# A fitted model's guesses for known or invented materials (not first-principles results)

Ge3CoNb2O9 in No. 17
functional: ML-r2SCAN+U
bulk over shear modulus: 1.72

TaW2 in Fmmm
functional: ML-r2SCAN
bulk over shear modulus: 2.40

TiPd6 in No. 225
functional: ML-r2SCAN
bulk over shear modulus: 2.71

CsAgPdCl6 in No. 149
functional: ML-r2SCAN+rVV10
bulk over shear modulus: 3.01